Values estimated by a neural network for known or invented materials (not simulated directly)

Ga2SiS5(010) surface (I222, no. 23), from the bulk band edges
functional: ML-HSE06
ionization potential: 7.01 eV

lead difluoride(111) surface (Fm-3m, no. 225), from the bulk band edges
functional: ML-r2SCAN
ionization potential: 7.02 eV